Neural-network predictions for real and hypothetical materials.

We ran ML-r²SCAN+rVV10 with HSE06 band edges on Ge2ON2(110) (Cmc21) grown on MoTe2(0001) (P63/mmc), coincidence cell 2 and found that its conduction band discontinuity ΔE_c (positive if higher in Ge2ON2) is 1.34 eV.
When SrZn2As2(10-11) (P-3m1) grown on HfO2(10-1) (P21/c) is calculated with ML-r²SCAN+rVV10 with HSE06 band edges, the conduction band discontinuity ΔE_c (positive if higher in SrZn2As2) is -0.77 eV.
We ran ML-r²SCAN+rVV10 with HSE06 band edges on K2PdCl4(001) (P4/mmm) grown on SiO2(110) (I-42d), coincidence cell 2 and found that its conduction band discontinuity ΔE_c (positive if higher in K2PdCl4) is -0.47 eV.
We ran ML-r²SCAN+rVV10 with HSE06 band edges on Si(110) (Fd-3m) grown on Si(100) (Fd-3m), coincidence cell 4 and found that its conduction band discontinuity ΔE_c (positive if higher in the film) is -0.02 eV.
When BaF2(110) (Fm-3m) grown on LaOF(001) (P4/nmm) is calculated with ML-r²SCAN+rVV10 with HSE06 band edges, the conduction band discontinuity ΔE_c (positive if higher in BaF2) is -0.51 eV.
We ran ML-r²SCAN+rVV10 with HSE06 band edges on CaTiO3(001) (Pnma) grown on CuInSe2(110) (I-42d) and found that its conduction band discontinuity ΔE_c (positive if higher in CaTiO3) is 0.34 eV.
We ran ML-r²SCAN+rVV10 with HSE06 band edges on AlAs(110) (F-43m) grown on Li3NbO4(110) (I-43m) and found that its conduction band discontinuity ΔE_c (positive if higher in AlAs) is -0.07 eV.
We ran ML-r²SCAN+rVV10 with HSE06 band edges on ZnPdF6(01-12) (R-3) grown on Si3Ge(110) (P-4m2) [diamond structure (100)] and found that its conduction band discontinuity ΔE_c (positive if higher in ZnPdF6) is 0.14 eV.
We ran ML-r²SCAN+rVV10 with HSE06 band edges on MoS2(0001) (P63/mmc) grown on Ge3N4(10-10) (P31c) and found that its conduction band discontinuity ΔE_c (positive if higher in MoS2) is -2.25 eV.
When InP(100) (F-43m) grown on KH(100) (Fm-3m) is calculated with ML-r²SCAN+rVV10 with HSE06 band edges, the conduction band discontinuity ΔE_c (positive if higher in InP) is -1.12 eV.
We ran ML-r²SCAN+rVV10 with HSE06 band edges on Fm-3m BaF2(110) on F-43m ZnS(110), fit 2 and found that its conduction band discontinuity ΔE_c (positive if higher in BaF2) is 1.61 eV.
We ran ML-r²SCAN+rVV10 with HSE06 band edges on CaSc2O4(001) (Pnma) grown on CdS(11-20) (P63mc) and found that its conduction band discontinuity ΔE_c (positive if higher in CaSc2O4) is 2.19 eV.
We ran ML-r²SCAN+rVV10 with HSE06 band edges on NdN(100) (Fm-3m) grown on MnF2(110) (P42/mnm) (remark: 4f levels left out) and found that its conduction band discontinuity ΔE_c (positive if higher in NdN) is -1.63 eV.
When MgF2(110) (P42/mnm) grown on AlO2H(100) (Pnma), coincidence cell 2 is calculated with ML-r²SCAN+rVV10 with HSE06 band edges, the conduction band discontinuity ΔE_c (positive if higher in MgF2) is -0.87 eV.
When Sc2S3(001) (Fddd) grown on GaN(110) (F-43m) is calculated with ML-r²SCAN+rVV10 with HSE06 band edges, the conduction band discontinuity ΔE_c (positive if higher in Sc2S3) is -0.57 eV.
We ran ML-r²SCAN+rVV10 with HSE06 band edges on Bi2Te3(0001) (R-3m) grown on BaSnO3(100) (Pm-3m) and found that its conduction band discontinuity ΔE_c (positive if higher in Bi2Te3) is -1.24 eV.
When Ga2Te5(121) (I4/m) grown on HfSe2(0001) (P-3m1) is calculated with ML-r²SCAN+rVV10 with HSE06 band edges, the conduction band discontinuity ΔE_c (positive if higher in Ga2Te5) is 0.62 eV.
When KO(111) (Cmce) grown on ZnSiN2(100) (Pna21) is calculated with ML-r²SCAN+rVV10 with HSE06 band edges, the conduction band discontinuity ΔE_c (positive if higher in KO) is 0.76 eV.
We ran ML-r²SCAN+rVV10 with HSE06 band edges on Rb2PtCl6(100) (Fm-3m) grown on BiTaO4(010) (Pnna) and found that its conduction band discontinuity ΔE_c (positive if higher in Rb2PtCl6) is -1.98 eV.
When NaCl(100) (Fm-3m) grown on CaMg2N2(0001) (P-3m1) is calculated with ML-r²SCAN+rVV10 with HSE06 band edges, the conduction band discontinuity ΔE_c (positive if higher in NaCl) is -0.76 eV.
When BaAgSb(0001) (P63/mmc) grown on FeSe2(010) (Pnnm) is calculated with ML-r²SCAN+rVV10 with HSE06 band edges, the conduction band discontinuity ΔE_c (positive if higher in BaAgSb) is -0.28 eV.
We ran ML-r²SCAN+rVV10 with HSE06 band edges on Fm-3m SrSe(100) on I-42m Cu2WS4(001) and found that its conduction band discontinuity ΔE_c (positive if higher in SrSe) is 1.99 eV.
When Fm-3m HgF2(111) on Pm-3m SrTiO3(100) is calculated with ML-r²SCAN+rVV10 with HSE06 band edges, the conduction band discontinuity ΔE_c (positive if higher in HgF2) is -2.25 eV.
We ran ML-r²SCAN+rVV10 with HSE06 band edges on BaSrTi2O6(110) (I4mm) [perovskite (100)] grown on Sr2NI(0001) (R-3m), coincidence cell 2 and found that its conduction band discontinuity ΔE_c (positive if higher in BaSrTi2O6) is 0.21 eV.